Surrogate-model predictions

compound  functional  remark  result
chromium(110)/β-gallia-structured gallium oxide (010) stack  ML-predicted r2SCAN+rVV10  this method failed a lab check: a work of adhesion's change between two substrates  work of separation (WoS) 3.1 J/m2
LaRh(111)/Nb3B4(001) junction  ML-predicted r2SCAN+rVV10  -  work of interfacial separation 3.1 J/m2
yttrium monosilicide (111)/vanadium diboride (10-12) junction  ML-predicted r2SCAN+rVV10  -  work of interfacial separation 2.9 J/m2
palladium silicide (0001)/Nb2AlC(0001) junction  ML-predicted r2SCAN+rVV10  -  work of interfacial separation 4.7 J/m2
monoclinic hafnium oxide (11-1)/titanium trisulfide (001) junction  ML-predicted r2SCAN+rVV10  -  work of interfacial separation 0.3 J/m2
B13C2(0001)/aluminum(111) junction  ML-predicted r2SCAN+rVV10  -  work of interfacial separation 2.9 J/m2
P63/mmc Nd(0001) on F-43m GaP(111)B  ML-predicted r2SCAN+rVV10  this method failed a lab check: work of separation  work of interfacial separation 2.8 J/m2
dimolybdenum carbide (010)/niobium gallium carbide (0001) junction  ML-predicted r2SCAN+rVV10  -  work of interfacial separation 5.1 J/m2
diplatinum silicide (101)/iron(100) junction  ML-predicted r2SCAN+rVV10  -  work of interfacial separation 3.3 J/m2
cobalt digermanide (201)/zinc selenide (110) junction  ML-predicted r2SCAN+rVV10  this method failed a lab check: work of separation  work of interfacial separation 0.7 J/m2
I4/mmm WSi2(001) on P-421m AgYTe2(101)  ML-predicted r2SCAN+rVV10  this method failed a lab check: work of separation  work of interfacial separation 1.2 J/m2
barium hydride chloride (001)/potassium hexachloroplatinate (100) junction  ML-predicted r2SCAN+rVV10  -  work of interfacial separation 0.2 J/m2